Surrogate-model predictions

compound & space group & system & theory & remark & result \\
\hline
monoclinic HfO2 & - & Ta_Hf-C_i complex & ML-predicted HSE06 & shallow levels aren't counted & position of the -1/-2 level above the VBM 4.91 eV \\
zircon-type ZrSiO4 & - & first-neighbour pair formed by interstitial F and the Mn_Si substitutional defect & surrogate HSE06 & - & binding energy (positive if they attract) (Mn_Si(+1) + F_i(0) → Mn_Si–F_i(+1)) 1.06 eV \\
4H-SiC & - & S_Si substitutional defect with Mg at a site normally held by Si as its nearest neighbour & surrogate HSE06 & - & pair binding energy at total charge -2 0.61 eV \\
HfZrO4 & Pc & one F atom in an interstitial position paired with interstitial C at nearest-neighbour distance, an ordered alloy & ML-HSE06 & shallow levels aren't counted & thermodynamic +1/0 level above the valence band 3.25 eV \\
rutile GeO2 & P42/mnm & N atom occupying an O site next to a Ni interstitial & surrogate HSE06 & shallow levels aren't counted & thermodynamic charge transition level (0/-1) from the valence band 3.57 eV \\
fluorite CeO2 & - & single Cr interstitial adjacent to the Zn-on-Ce substitution & ML-HSE06 & shallow levels aren't counted & (-1/-2) level measured from the valence band maximum 3.39 eV \\
2H-MoS2 & - & Sb on Mo's site next to Se on S's site & ML-HSE06 & - & binding energy evaluated at mid-gap -0.06 eV \\
α-quartz SiO2 & - & B in place of one Si atom paired with a Si vacancy & ML-HSE06 & shallow levels aren't counted & transition level above valence band (-2/-3) 5.16 eV \\
SrTiO3 & I4/mcm & Re migration by the interstitial mechanism, tetragonal, charge +5 & ML-r2SCAN & - & kinetic barrier to long-range diffusion 2.98 eV \\
diamond-cubic Ge & Fd-3m & complex of the K_i defect and an interstitial K atom at nearest-neighbour separation & estimated HSE06 & - & energy gain upon K_i(+1) + K_i(+1) → K_i–K_i(+2) -0.15 eV \\
diamond cubic Si & Fd-3m & complex of the K interstitial and an extra K atom between lattice sites at nearest-neighbour separation & surrogate HSE06 & - & neutral complex dissociation energy -0.25 eV \\
Ga2O3 & C2/m & -1 state of As atom at an interstitial site, β-phase & surrogate r2SCAN & - & migration barrier 0.5 eV \\
BN & F-43m & Si on B's site next to Sr on B's site & ML-HSE06 & - & charge-neutral pair binding energy 4.9 eV \\
α-Al2O3 & - & complex of a single As atom replacing Al and the Mn_i defect at nearest-neighbour separation & ML-HSE06 & shallow levels aren't counted & ε(+5/+4) above the valence band maximum 0.92 eV \\
YF3 & Pnma & O substituting F and migrating via a F vacancy [-2], orthorhombic & estimated r2SCAN & - & rate-limiting migration barrier 1.4 eV \\
SiGe, ordered as zinc blende (the real alloy is random) & - & Bi on the Si sublattice in the first coordination shell of the In-on-Ge substitution & surrogate HSE06 & - & binding energy at E_F = the conduction band's bottom 0.38 eV \\
wurtzite GaN & - & Y on Ga's site next to interstitial F & surrogate HSE06 & shallow levels aren't counted & ε(+1/0) referenced to the valence band edge 0.62 eV \\
anatase TiO2 & - & nearest-neighbour pair of a single Zn atom replacing Ti and the Mn interstitial & ML-predicted HSE06 & shallow levels aren't counted & +3/+2 charge-state transition energy above the VBM 1.5 eV \\
baddeleyite (ZrO2) & - & interstitial Cl beside an In atom occupying a Zr site & estimated HSE06 & shallow levels aren't counted & ε(-1/-2) − E_V 3.82 eV \\
InP & F-43m & Al interstitial with charge +3, zinc-blende & ML-predicted r2SCAN & - & migration barrier 1.46 eV \\
cubic Y2O3 & Ia-3 & Ag substituting for Y as a nearest neighbour of O at an interstitial site & estimated HSE06 & shallow levels aren't counted & E_C − ε(+1/0) 4.81 eV \\
wurtzite ZnO & - & iron atom occupying a zinc site next to sodium in place of one zinc atom & ML-HSE06 & - & binding energy (attraction positive) for Fe_Zn(+2) + Na_Zn(-1) → Fe_Zn–Na_Zn(+1) 1.11 eV \\
bixbyite In2O3 & Ia-3 & Fe_i interstitial beside a Si_O substitution & surrogate HSE06 & - & E_B (neutral) 1.62 eV \\
hexagonal La2O3 & - & -2 state of vacancy-mediated Nb_La (V_La partner) & ML-predicted r2SCAN & - & migration barrier 2.08 eV \\